{"compound": "La2NiZn", "space_group": "Fm-3m", "method": "ML-r²SCAN", "v_m [km/s]": 1.81}
{"compound": "In0.125Al0.875N/Mg0.1875Zn0.8125O on GaN(10−10)", "method": "ML-HSE06+SOC", "predicted bandgap of the second layer [eV]": 3.06}
{"compound": "As3TaO6", "space_group": "R-3", "method": "ML-r2SCAN shifted to the HSE06 gap", "α at 589 nm (direct transitions only) [per μm]": 0.0}
{"compound": "YPt8Cu4", "space_group": "I4/mmm", "method": "ML-r²SCAN", "cohesive energy E_c including the spin-orbit interaction [eV per atom]": 5.06}
{"compound": "BaNiBi", "space_group": "I-4", "method": "ML-r²SCAN", "imaginary dielectric function ε_2 (interband only) at 1.5 eV": 14.3}
{"compound": "K4Na6Ti6Si9O35", "space_group": "P-1", "method": "ML-r²SCAN", "reflectance in the transparent region below the gap": 0.081}
{"compound": "TbMoO4Br", "space_group": "C2/m", "system": "at a temperature of 300 K", "method": "ML-r²SCAN", "lattice heat diffusivity [mm²/s]": 0.80}
{"compound": "RbMg2(BO3)Cl2", "space_group": "R32", "method": "ML-r²SCAN", "c-axis electron effective mass [m_e]": 0.46}
{"compound": "Ta2FeZn", "space_group": "P4/mmm", "method": "ML-r²SCAN", "imaginary dielectric function ε_2 (interband only) at 1 eV": 37.6}
{"compound": "La3Pd4Al2", "space_group": "C2/m", "method": "ML-r²SCAN", "free-carrier plasma energy without interband screening [eV]": 3.27}
{"compound": "Rb2AgBr3", "space_group": "Pnma", "method": "ML-r2SCAN+rVV10", "phonon free energy F_ph(600 K) [meV atom⁻¹]": -274}
{"compound": "MgHgZn2Se4", "space_group": "I-42m", "method": "ML-r2SCAN+rVV10 and r2SCAN", "maximum d_33 over all directions [pC/N]": 3.6}
{"compound": "ScSnTe3O4", "space_group": "P4/mmm", "method": "ML-r2SCAN+rVV10", "v_m [km/s]": 2.80}
{"compound": "Dy5Os4Si10", "space_group": "P4/mbm", "method": "ML-r²SCAN", "DOS at E_F [per eV per atom]": 0.418}
{"compound": "La2Cu3Sn3", "space_group": "Pmmm", "method": "ML-r²SCAN", "13 component of the elastic stiffness tensor in Voigt notation [GPa]": 49}
{"compound": "Ta6Al5Co", "space_group": "Immm", "method": "ML-r²SCAN", "relative change in magnetic moment per unit volumetric strain, (dM/M)/(dV/V)": 2.31}